# A fitted model's guesses for possibly hypothetical materials

## Mn7Zr8MgLa5 [Pbam, No. 55]
ML-r²SCAN results
reflectance (650 nm): 59.3 %

## Te3Ta2Mo3 [Immm, No. 71]
ML-r²SCAN results
reflectance (650 nm): 48.4 %